Machine-learning estimates, not calculations

{"formula": "zinc-blende SiGe", "case": "interstitial sodium atom next to an interstitial vanadium atom, ordered alloy", "xc": "ML-estimated HSE06", "remark": "shallow levels aren't counted", "transition level above valence band (+2/+1) [eV]": 0.56}
{"formula": "zirconium silicate", "sg": "No. 141", "case": "indium on the zirconium site next to niobium on the zirconium site", "xc": "estimated HSE06", "remark": "shallow levels aren't counted", "transition level above valence band (0/-1) [eV]": 4.13}